crystal	space group	theory	predicted absorption edge offset above E_g [eV]
K₆Cl₅F	C2/m	ML-r2SCAN+rVV10 shifted to the HSE06 gap	0.02